Estimates for ideal, clean interfaces

{"compound": "tetragonal Ti₅Te₄ (100) deposited on orthorhombic BaAg₂ (011)", "method": "ML-r2SCAN+rVV10", "W_sep [J/m2]": 0.54}
{"compound": "Pm-3m Ti3AlC(100) on R-3m CuAlO2(01-12)", "method": "ML-r2SCAN+rVV10", "remark": "this method failed a lab check: work of separation", "W_sep [J/m2]": 2.1}
{"compound": "tetragonal Ta₂Se (001) deposited on cubic SrHg (100)", "method": "ML-r2SCAN+rVV10", "W_sep [J/m2]": 1.19}
{"compound": "cubic Ir (111) deposited on bcc Na (111)", "method": "ML-r2SCAN+rVV10", "W_sep [J/m2]": 1.97}
{"compound": "orthorhombic BiVO₄ (010) deposited on aragonite-type LaBO₃ (101)", "method": "ML-r2SCAN+rVV10", "W_sep [J/m2]": 0.96}
{"compound": "orthorhombic PtSi (011) deposited on tetragonal BaS₃ (101)", "method": "ML-r2SCAN+rVV10", "remark": "this method failed a lab check: work of separation", "W_sep [J/m2]": 1.09}
{"compound": "Fm-3m Pt(100) on Imm2 Cu2SnTe3(010)", "method": "ML-r2SCAN+rVV10", "W_sep [J/m2]": 2.51}
{"compound": "trigonal PtSe₂ (0001) deposited on cubic LaMg₂ (111)", "method": "ML-r2SCAN+rVV10", "W_sep [J/m2]": 2.01}
{"compound": "Pd(001) on ZrN(001) (rock salt structure)", "method": "ML-r2SCAN+rVV10", "remark": "this method has passed no lab check, and failed one on pairs that react", "W_sep [J/m2]": 3.55}
{"compound": "polar orthorhombic hafnia-type ZrO₂ (100)/Cu₃Au (111) interface", "method": "ML-r2SCAN+rVV10", "remark": "this method failed a lab check: a work of adhesion's change between two substrates", "W_sep [J/m2]": 0.81}
{"compound": "CsCl-type PrHg (100) deposited on cubic CaO (100)", "method": "ML-r2SCAN+rVV10", "remark": "this method failed a lab check: work of separation", "W_sep [J/m2]": 0.92}
{"compound": "orthorhombic Mo₂C (010) deposited on orthorhombic W₂C (111)", "method": "ML-r2SCAN+rVV10", "W_sep [J/m2]": 5.12}
{"compound": "rhombohedral Sb (01-15) deposited on trigonal Te (10-10)", "method": "ML-r2SCAN+rVV10", "remark": "this method failed a lab check: work of separation", "W_sep [J/m2]": 0.26}
{"compound": "Fm-3m Au(100) on I-42m Cu2CdGeTe4(110)", "method": "ML-r2SCAN+rVV10", "remark": "this method failed a lab check: work of separation", "W_sep [J/m2]": 1.4}
{"compound": "cubic FeCo (110) deposited on hexagonal Ti₃Se₄ (10-10)", "method": "ML-r2SCAN+rVV10", "W_sep [J/m2]": 2.06}
{"compound": "Fm-3m Ca(100) on P63/mmc Pt2Si3(0001)", "method": "ML-r2SCAN+rVV10", "W_sep [J/m2]": 2.31}
{"compound": "TaC (110)/Al (111) interface", "method": "ML-r2SCAN+rVV10", "remark": "this method has passed no lab check, and failed one on pairs that react", "W_sep [J/m2]": 3.66}
{"compound": "P63/m Nb3Se4(10-10) on Pna21 CdP2(010)", "method": "ML-r2SCAN+rVV10", "remark": "this method failed a lab check: work of separation", "W_sep [J/m2]": 1.15}
{"compound": "cubic Ge (111) deposited on hexagonal PbI₂ (0001)", "method": "ML-r2SCAN+rVV10", "W_sep [J/m2]": 0.3}
{"compound": "cubic SrPd₂ (111) deposited on SiO₂ (101) [P4₁2₁2]", "method": "ML-r2SCAN+rVV10", "remark": "this method failed a lab check: work of separation", "W_sep [J/m2]": 2.55}
{"compound": "cubic LaTe (100) deposited on tetragonal K₂MgH₄ (001)", "method": "ML-r2SCAN+rVV10", "remark": "this method failed a lab check: work of separation", "W_sep [J/m2]": 0.35}
{"compound": "orthorhombic Cu₂SnTe₃ (010) deposited on tetragonal CuGaSe₂ (101)", "method": "ML-r2SCAN+rVV10", "remark": "this method failed a lab check: work of separation", "W_sep [J/m2]": 0.56}
{"compound": "orthorhombic ScAlN₂ (010) [wurtzite (10-10)] deposited on orthorhombic Ca₂SiO₄ (100)", "method": "ML-r2SCAN+rVV10", "W_sep [J/m2]": 1.98}
{"compound": "B-terminated Ta₂B (001)/Y (0001) interface", "method": "ML-r2SCAN+rVV10", "remark": "this method has passed no lab check, and failed one on pairs that react", "W_sep [J/m2]": 3.49}